According to ML-DFT-r2SCAN, FeV2S3 (P-3m1) has a shear modulus of 60 GPa.